Surrogate-model predictions:

Compound & Symmetry & Case & Functional & Remark & Result \\
\hline
TiGa3 (001) with a Ti5Si3 (10-11) overlayer & - & - & ML-r2SCAN+rVV10 & this method failed a lab check & ideal work of separation 3.48 J m-2 \\
rhombohedral Y2MgGeO6 & R-3 & temperature: 300 & ML-r2SCAN & - & mean κ_lat at room temperature with no phonon–isotope scattering (r2SCAN phonon BTE) 2.87 W/m-K \\
Pd2Si on top of AlGaN2 (0001) & - & - & ML-r2SCAN with HSE06 band edges & this method failed a lab check & Ec − EF at the interface 1.95 eV \\
monoclinic TlCuO & P2_1/m & (100) surface, from the bulk band edges & ML-r2SCAN & - & ionization potential 4.04 eV \\
crystalline TiPtC2/Al2O3, interfacial oxygen 7 nm⁻² & - & - & ML-r2SCAN & a learned potential made the glass & work of separation with slabs frozen at the interface geometry 2.09 J m-2 \\
amorphous SiO2/HfO2 interface modified by an oxide layer of 75 at.% Pa and 25 at.% Ga on a cation basis & - & - & ML-r2SCAN & a learned potential made the glass; this method failed a lab check; the HfO2 is largely crystalline & Vth shift -0.133 V \\
KNOF2 & Pnma & - & ML-r2SCAN & - & electronic part of the relative permittivity at the r²SCAN level 2.13 \\
CoAl on top of 6H-SiC (0001) & - & - & ML-r2SCAN & - & areal energy density of the interface 1.71 J m-2 \\
amorphous Ta63Ni25Al12 oxynitride with 75% N & - & - & ML-r2SCAN & a learned potential made the glass & ε(0) 22.9 \\
SrC4O4·3H2O & P-1 & - & ML-r2SCAN+rVV10 & - & electron effective mass m* 5.1 mₑ \\
cubic Ca3GeO & Pm-3m & (110) surface & ML-PBEsol & - & WF 1.84 eV \\
tetragonal Cu16Fe7InSn8Se32 & I-42m & - & ML-HSE06 & - & estimated band gap 0.11 eV \\
amorphous Si–La–Ti–Hf–O (10.1 at.% Si, 9.8 at.% La, 9.1 at.% Ti, 5.9 at.% Hf and 65 at.% O) & - & - & ML-r2SCAN+rVV10 & a learned potential made the glass & density 5.19 g/cm^3 \\
cubic iridium & Fm-3m & isolated Si impurity & ML-r2SCAN & - & enthalpy of dissolution of the solute from its elemental form -0.43 eV \\
orthorhombic Ti6IrZn & Amm2 & (102) surface & ML-r2SCAN & - & surface formation energy 2.03 J m-2 \\
Nb3Mg/HfO2 & - & - & ML-r2SCAN & a learned potential made the glass; this method failed a lab check & metal gate effective work function 3.38 eV \\